- Ba9Tl3NiRu3O22 (R-3, No. 148): ML-r2SCAN+U hole effective mass along the c axis 8.4 m₀
- TiGe2RuRh2 (P-1): ML-r2SCAN crystal binding energy relative to isolated atoms 5.56 eV/atom
- ZrMn2Fe5Se2F16 (P-1, No. 2): ML-r2SCAN+U shifted to the HSE06 gap zero-frequency electronic refractive index 1.73
- Zr4NiGa3 (Pmm2, No. 25): ML-r2SCAN density of states at the Fermi energy 0.69 per eV per atom
- Ca2Si2As3P (C2, No. 5): ML-r2SCAN vibrational free energy at 1000 K -352 meV atom⁻¹
- ScAl5C6 (C2/m, No. 12): ML-r2SCAN 650 nm reflectance 31.3 %
- Mg2Ni2In3 (C2/m, No. 12): ML-r2SCAN ε2 at 2 eV excluding the intraband (Drude) term 22.3
- WZn5 (P-62m, No. 189): ML-r2SCAN Debye temperature θD 351 K
- Co3Ge (Pm-3m): ML-r2SCAN 450 nm reflectance 53.2 %
- LaGa2Al2 (R-3m, No. 166): ML-r2SCAN mean imaginary part of the interband dielectric function from 800 to 2500 nm 48.7
- Sr12Zn2Bi2O3 (Pm): ML-r2SCAN+rVV10 visible light transmittance of a 10 nm film 54.3 %
- LiRhO2 (P21/c, No. 14): ML-r2SCAN average phonon frequency ⟨ω⟩ 381 cm-1
- Sr2Ti7Sb4P4Pd7 (Pmc21, No. 26): ML-r2SCAN density of states at the Fermi level 0.337 per eV per atom
- RhIrPd (Pmmn, No. 59): ML-r2SCAN hyperbolic bandwidth 0.000 eV
- C12H14Au3NO4TeNi (P-1, No. 2): ML-r2SCAN+rVV10 formation enthalpy with spin-orbit coupling -0.14 eV/atom
- AlCu3Ag12F30 (P63mc): ML-r2SCAN bulk modulus 74 GPa
- Sc5RuIr4 (P4/mmm, No. 123): ML-r2SCAN Q_LSP (−ε′/ε″) at 633 nm 0.69
- Ba2SrSn2Ge4O15 (P21, No. 4), at 300 K: ML-r2SCAN volumetric heat capacity at constant volume 2.14 MJ/(m³ K)
- SrAg2GeS4 (I222, No. 23): ML-r2SCAN highest figure of merit for piezoelectric energy harvesting 0.14 GPa
- Ta3Nb3AlVW16 (I-4, No. 82): ML-r2SCAN 700–1350 nm absorption cross section per volume of a sphere in water in the small-particle limit 3.82 μm²/μm³
- AuGaO3 (R-3, No. 148): ML-r2SCAN vibrational free energy at 1000 K -220 meV atom⁻¹
- HfGeSn (Cmcm, No. 63): ML-r2SCAN ε2 at 0.75 eV excluding the intraband (Drude) term 35.8
- SrYAg2Ge2 (P-3m1, No. 164): ML-r2SCAN elastic constant C13 38 GPa
- Eu(OH)F (P63mc): ML-r2SCAN electron DOS effective mass 0.33 m₀
- amorphous Hf0.71Sc0.23Ta0.06O1.915: ML-r2SCAN+rVV10 (remark: a learned potential made the glass) average bond length d_avg 2.100 Å
- CsCrSe2 (R3m, No. 160): ML-r2SCAN vibrational free energy at 100 K 19.4 meV atom⁻¹
- TiS2 (0001)/AlN (10-10) interface, lattice match 2: ML-r2SCAN+rVV10 with HSE06 band edges conduction band offset (film relative to the substrate) -3.86 eV
- Sr2Ni3 (P-3m1, No. 164): ML-r2SCAN+rVV10 absolute DOS spin polarization at EF 25.0 %
- C22H26CuF6N6O2Si (P-1, No. 2): ML-r2SCAN+rVV10 volume magnetization μ0M 0.024 T
- Ti6NbZn2CoGe2 (P3m1, No. 156): ML-r2SCAN predicted Eg (with SOC) 0.00 eV
- Ac2Zn2O5 (Pnma, No. 62): ML-r2SCAN hole polaron stabilization energy 195 meV
- Dy4Pa3H11S8 (R3m, No. 160): ML-r2SCAN+rVV10 shifted to the HSE06 gap energy at which direct absorption first reaches 10 per micrometre 2.00 eV